{"formula": "monolayer InSe on Re(0001)", "xc": "ML-r2SCAN+rVV10 with HSE06 band edges", "remark": "this method failed a lab check", "electron barrier [eV]": 0.68}
{"formula": "cubic Pt6ScV", "sg": "Fm-3m", "xc": "ML-r²SCAN", "shear modulus [GPa]": 110}
{"formula": "tetragonal AsCoFMn", "sg": "P4mm", "xc": "ML-r2SCAN+rVV10", "plasma frequency [eV]": 2.46}
{"formula": "cubic Ag3BaCd12", "sg": "Pm-3m", "xc": "ML-r²SCAN", "resistivity at 300 K [μΩ cm]": 20.7}